Estimated by a model fitted to DFT

The Zr_C-F_C associate in cubic diamond (C) was studied in ML-predicted HSE06 (remark: shallow levels aren't counted), where its E(1-/2-) - E_VBM equals 4.3 eV.
Within ML-predicted HSE06, the I_O-Ca_Si associate in alpha-quartz SiO₂ (remark: shallow levels aren't counted) is found to have an E(3+/2+) - E_VBM of 0.94 eV.
Within estimated HSE06, Al on C's site next to interstitial H in 3C-SiC in F-43m (remark: shallow levels aren't counted) is found to have an E(2+/1+) - E_VBM of 0.41 eV.
Within ML-predicted HSE06, the Y_Hf-As_O associate in monoclinic HfO₂ (remark: shallow levels aren't counted) is found to have an E(1+/0) - E_VBM of 2.44 eV.
Within surrogate HSE06, the Hᵢ-Al_O associate in theta-Al₂O₃ (remark: shallow levels aren't counted) is found to have an E(4+/2+) - E_VBM of 2.44 eV.
Within estimated HSE06, Al on Ca's site next to Ti on Ca's site in CaF2 in Fm-3m (remark: shallow levels aren't counted) is found to have an E(0/1-) - E_VBM of 8.61 eV.
Within ML-HSE06, the V_Ge-W_Ge associate in diamond-cubic Ge in Fd-3m, no. 227 (remark: shallow levels aren't counted) is found to have an E(0/1-) - E_VBM of 0.21 eV.
In on La's site next to Y on La's site in hexagonal La2O3 in P-3m1 was studied in ML-HSE06 (remark: shallow levels aren't counted), where its E(0/2-) - E_VBM equals 4.67 eV.
The S_N-Mo_Al associate in wurtzite AlN was studied in estimated HSE06 (remark: shallow levels aren't counted), where its E(2+/1+) - E_VBM equals 2.56 eV.
Si on B's site next to Sn on B's site in h-BN in P63/mmc was studied in ML-estimated HSE06 (remark: shallow levels aren't counted), where its E(0/1-) - E_VBM equals 4.31 eV.
The Ga_As-C_As associate in cubic GaAs was studied in estimated HSE06 (remark: shallow levels aren't counted), where its E(2-/3-) - E_VBM equals 1.07 eV.
Within ML-HSE06, the Cd_Si-C_N associate in β-Si₃N₄ (remark: shallow levels aren't counted) is found to have an E(2-/3-) - E_VBM of 3.9 eV.
The As_O-As_Hf associate in ZrHfO₄ in Pc, no. 7 (an ordered alloy) was studied in ML-estimated HSE06 (remark: shallow levels aren't counted), where its E(8+/6+) - E_VBM equals 0.7 eV.
Within ML-HSE06, the Nb_Sn-B_Sn associate in rutile SnO₂ in P4₂/mnm, no. 136 (remark: shallow levels aren't counted) is found to have an E(1+/0) - E_VBM of 0.55 eV.
Within surrogate HSE06, the Te_O-C_O associate in β-Ga₂O₃ in C2/m, no. 12 (remark: shallow levels aren't counted) is found to have an E(6+/4+) - E_VBM of 1.02 eV.
Se on N's site next to interstitial H in Si2N2O in Cmc21 was studied in estimated HSE06 (remark: shallow levels aren't counted), where its E(2+/0) - E_VBM equals 2.6 eV.
Within estimated HSE06, the Fᵢ-La_Ga associate in wurtzite GaN (remark: shallow levels aren't counted) is found to have an E(1+/0) - E_VBM of 0.56 eV.
The Inᵢ-Crᵢ associate in bixbyite In₂O₃ in Ia-3, no. 206 was studied in ML-HSE06 (remark: shallow levels aren't counted), where its E(5+/3+) - E_VBM equals 1.32 eV.
The Naᵢ-Beᵢ associate in zircon-type ZrSiO₄ was studied in ML-estimated HSE06 (remark: shallow levels aren't counted), where its E(1+/1-) - E_VBM equals 5.87 eV.
Within surrogate HSE06, Si on Zr's site next to interstitial N in monoclinic ZrO2 in P21/c (remark: shallow levels aren't counted) is found to have an E(2-/3-) - E_VBM of 5.21 eV.
The V_O-Cl_O associate in bromellite (BeO) was studied in surrogate HSE06 (remark: shallow levels aren't counted), where its E(3+/1+) - E_VBM equals 3.43 eV.
Be on Si's site next to interstitial Cr in diamond cubic Si in Fd-3m was studied in ML-predicted HSE06 (remark: shallow levels aren't counted), where its E(0/1-) - E_VBM equals 0.46 eV.
Within surrogate HSE06, the Ta_Ce-Nb_Ce associate in ceria (CeO₂) in Fm-3m, no. 225 (remark: shallow levels aren't counted) is found to have an E(0/1-) - E_VBM of 3.4 eV.
The Znᵢ-C_Zn associate in wurtzite ZnO was studied in ML-estimated HSE06 (remark: shallow levels aren't counted), where its E(2+/1+) - E_VBM equals 2.19 eV.